Estimated by a model fitted to DFT

With estimated HSE06 hybrid DFT, we obtain for a Si–Li defect pair (Si_Hf–Li_i) in monoclinic HfO2 a binding energy of the complex (positive if bound) for neutral pair from neutral constituents of 1.8 eV.